ML estimates for real and hypothetical materials:

When CsZnF3 (Pm-3m) is calculated with ML-r2SCAN meta-GGA, the static dielectric constant is 8.7.